Rough figures, taken from calculations and perturbed at random.

The approximate HSE06 value of the association energy (energy cost of separating the pair) for Fermi energy at the valence band edge for V_Si-S_C in 4H-CSi (remark: S_C–v_Si can rearrange into a lower defect; v_Si can rearrange into a lower defect) is about 2.2 eV.
For N_i-Y_Al in wurtzite AlN, the association energy (energy cost of separating the pair) for Y_Al⁰ + N_i⁺² -> (Y_Al–N_i)⁺² at the approximate HSE06 level of theory is -0.18 eV.
The approximate HSE06 result for the association energy (energy cost of separating the pair) for Mg_Hf⁺¹ + Sr_Hf⁰ -> (Mg_Hf–Sr_Hf)⁺¹ of Sr_Hf-Mg_Hf in monoclinic HfO2 (P2_1/c) (remark: the host may rearrange around Mg_Hf–Sr_Hf(+1); a lower state of Mg_Hf–Sr_Hf(+1) may be missing; the host may rearrange around Mg_Hf(+1); the host may rearrange around Sr_Hf(0)) is 1.34 eV.
Property: association energy (energy cost of separating the pair) for Fermi energy at the conduction band edge; system: Li_i-Mg_Ga in wurtzite GaN (P6_3mc); approximate HSE06 value: 0.2 eV.
For C on B's site next to O on N's site in h-BN (P63/mmc), the approximate HSE06 association energy (energy cost of separating the pair) for Fermi energy at the valence band edge is -2.32 eV.
The association energy (energy cost of separating the pair) for V_O⁺² + H_i⁺¹ -> (V_O–H_i)⁺³ that approximate r2SCAN assigns to a vacancy of O next to interstitial H in α-Al2O3 (R-3c) is -0.02 eV.
Based on approximate HSE06, the association energy (energy cost of separating the pair) for Fermi energy at mid-gap for Sn_Ga-Ga_Zn in GaInO4Zn (P2/m, long-range-ordered alloy) is estimated at -0.37 eV.
The approximate PBE0 result for the association energy (energy cost of separating the pair) for In_Zn⁺¹ + V_O⁺² -> (In_Zn–V_O)⁺³ of V_O-In_Zn in wurtzite OZn is -1.22 eV.
Here the association energy (energy cost of separating the pair) for P_Ge⁺¹ + V_Si⁻³ -> (P_Ge–V_Si)⁻² for V_Si-P_Ge in zinc blende GeSi (long-range-ordered alloy) is given by approximate r2SCAN as 1.8 eV.
For a system consisting of F_i-Cl_C in 4H-CSi (P6_3mc), the approximate r2SCAN association energy (energy cost of separating the pair) for Cl_C⁺³ + F_i⁻¹ -> (Cl_C–F_i)⁺² is 1.8 eV.
The approximate HSE06 number for the association energy (energy cost of separating the pair) for H_i⁻¹ + H_i⁺¹ -> (H_i–H_i)⁰ of interstitial H next to interstitial H in diamond cubic Si (Fd-3m) is about 1.5 eV.
The approximate PBE0 prediction for the association energy (energy cost of separating the pair) for La_Zr⁺¹ + Ta_Zr⁺¹ -> (La_Zr–Ta_Zr)⁺² of La on Zr's site next to Ta on Zr's site in monoclinic ZrO2 (P21/c) (remark: the host may rearrange around La_Zr–Ta_Zr(+2); the host may rearrange around La_Zr(+1)) is -0.20 eV.
Density functional theory with approximate HSE06 puts the association energy (energy cost of separating the pair) for Fermi energy at mid-gap for C on N's site next to O on N's site in wurtzite AlN (P63mc) at about 0.42 eV.
The approximate r2SCAN data give the association energy (energy cost of separating the pair) for Sn_Ga⁺¹ + Zr_Ga⁺¹ -> (Sn_Ga–Zr_Ga)⁺² for Zr_Ga-Sn_Ga in β-Ga2O3 (C2/m) as about -0.57 eV.
Within the approximate r2SCAN approximation, the association energy (energy cost of separating the pair) for N_O⁺³ + Si_Hf⁰ -> (N_O–Si_Hf)⁺³ for Si_Hf-N_O in HfO2 (Pca2_1) takes the value about 2.56 eV.
